Output of a DFT surrogate for materials that may not exist

[ML-r2SCAN meta-GGA] Li3InN (C2/m): transverse sound speed = 2.82 km/s
[ML-r2SCAN meta-GGA] Pt5CuP (P4/mmm): transverse sound speed = 2.03 km/s
[ML-r2SCAN meta-GGA] Sr3K5 (Cmcm): transverse sound speed = 1.50 km/s
[ML-r2SCAN+rVV10] S16H16N6O8 (C2): transverse sound speed = 1.79 km/s